{"formula": "SnSeS", "sg": "Cmmm", "xc": "ML-r²SCAN+rVV10", "phonon free energy at 50 K [meV/atom]": 30.5}